# Estimates from a network trained on simulations for real and hypothetical materials

When triclinic C₇H₅ClN₂O₂ [P1̄, No. 2] is calculated with ML-r2SCAN+rVV10, the E_form is -0.16 eV atom⁻¹.

When Si7Se12Te2 [I-42d] is calculated with ML-HSE06, the E_form is -0.46 eV atom⁻¹.